Estimated by a model fitted to DFT

estimated r2SCAN+rVV10 predicts that Pnma Cr3C2(001) on P21/c ZnAs2(100) (remark: this method failed a lab check: work of separation) has a W_sep of 2.13 J/m².

estimated r2SCAN+rVV10 gives cubic TiRe (100) on orthorhombic Cu3Sn (001) a W_sep of 3.43 J/m².

estimated r2SCAN+rVV10 gives cubic Fe3O4 (100) on orthorhombic FeAl3Si2 (001) a W_sep of 2.43 J/m².

estimated r2SCAN+rVV10 gives Fd-3m C(111) on Ibam SiSe2(100) a W_sep of 1.35 J/m².